ML estimates for known or invented materials (not simulated directly):

Task: estimate the ML model of a dielectric-dependent hybrid + spin-orbit coupling result for LaY₀.₂₅Sc₀.₇₅O₃/Pb₀.₅Ba₀.₅ZrO₃, coherently strained to (001)-oriented SrTiO₃ (remark: this method failed a lab check).
Answer: valence band offset ΔEv (positive if lower in Ba₀.₅Pb₀.₅ZrO₃) -0.58 eV

Task: estimate the ML-DFT-r2SCAN result for the (101̄4) face of Hf₂NiAs₂ (P6₃/mmc).
Answer: surface formation energy 1.33 J m-2